Output of a DFT surrogate (not calculations)

| compound | space group | system | method | remark | acceptor ionization energy (0/-) [eV] |
|---|---|---|---|---|---|
| bismuth tungsten oxide (Bi6WO12) | R-3 | H(i) | ML-DD-RSH-CAM | further charges may be stable | 3.56 |
| Cd4SSe3 | R3m | Se(Cd) | ML-HSE | further charges may be stable | 1.53 |
| HfSn2GeW2S9 | P-1 | interstitial Sn | ML-HSE | further charges may be stable | 1.15 |
| Tb3ONSe2 | C2/m | Mg(Tb) | ML-r2SCAN with HSE06 band edges | further charges may be stable; 4f levels left out | 0.52 |
| Y3AlO6 | Cmc21 | N on O's site | ML-HSE | further charges may be stable | 2.20 |
| scandium carbide (Sc4C3) | I-43d | Al(C) | ML-HSE | further charges may be stable | 0.16 |
| rubidium copper fluoride (RbCuF5) | P4/mmm | V(Cu) | ML-HSE | further charges may be stable | 1.61 |
| Be13Si2P6 | P6_3/m | Ga(Si) | ML-r2SCAN with HSE06 band edges | further charges may be stable | 0.07 |
| CsSbB2O6 | Pmn2_1 | Si(B) | ML-DD-RSH-CAM | further charges may be stable | 5.69 |
| Ba2Si5N8 | Pmn21 | As on Si's site | ML-r2SCAN with HSE06 band edges | further charges may be stable | 3.09 |
| cesium beryllium oxide (Cs2BeO2) | I4/mmm | V(Be) | ML-r2SCAN with HSE06 band edges | further charges may be stable | 2.40 |
| nickel molybdenum oxide (Ni3Mo2O9) | P2_1/m | V(O) | ML-r2SCAN with HSE06 band edges | further charges may be stable | 3.62 |
| indium aluminum antimonide (In3AlSb4) | I-42m | Mg(Al) | ML-r2SCAN+rVV10 with HSE06 band edges | further charges may be stable | 0.02 |
| YScO2(O2) | Cm | F on O's site | ML-HSE | further charges may be stable | 1.97 |
| hafnium titanate | P2/c | Al(Ti) | ML-DD-RSH-CAM | further charges may be stable | 1.63 |
| aluminum nitride | P6_3mc | Mg(Al) | ML-HSE | further charges may be stable | 0.69 |
| NbO(AsO4) | P4/n | H(i) | ML-HSE | further charges may be stable | 4.23 |
| KAuTeO3 | P2_1/m | Bi(O) | ML-r2SCAN+rVV10 with HSE06 band edges | further charges may be stable | 1.53 |
| Mg5SiAs2 | R-3m | V(As) | ML-DD-RSH-CAM | further charges may be stable | 1.26 |
| Cd3TeS2 | Cc | Te(Cd) | ML-r2SCAN with HSE06 band edges | further charges may be stable | 1.53 |
| radium magnesium fluoride (RaMgF4) | Cmcm | Li(Mg) | ML-HSE | further charges may be stable | 1.20 |
| BaYAgO3 | P21/m | O vacancy | ML-DD-RSH-CAM | further charges may be stable | 4.17 |
| CuGeS2 | Pnma | Ge(S) | ML-HSE | further charges may be stable | 0.84 |
| Mg4InSiWN7 | Cc | N vacancy | ML-r2SCAN with HSE06 band edges | further charges may be stable | 3.36 |